Calculated results with some random noise added

{"formula": "α-quartz SiO2", "case": "arsenic at a silicon site paired with a missing silicon atom", "xc": "approximate HSE06", "binding energy for all-neutral constituents [eV]": 3.12}
{"formula": "diamond cubic Si", "sg": "Fd-3m", "case": "nearest-neighbour pair of In on the Si sublattice and the Zn_Si substitutional defect", "xc": "approximate HSE06", "binding energy for all-neutral constituents [eV]": 1.32}
{"formula": "monoclinic HfO2", "case": "In on Hf's site next to interstitial Li", "xc": "approximate HSE06", "stabilization energy of the pair in In_Hf(0) + Li_i(+1) → In_Hf–Li_i(+1) [eV]": 0.59}
{"formula": "wurtzite GaN", "sg": "P63mc", "case": "P on the N site next to a F interstitial", "xc": "approximate HSE06", "remark": "F_i can rearrange into a lower defect", "binding energy (attraction positive) for P_N(0) + F_i(-1) → P_N–F_i(-1) [eV]": -0.54}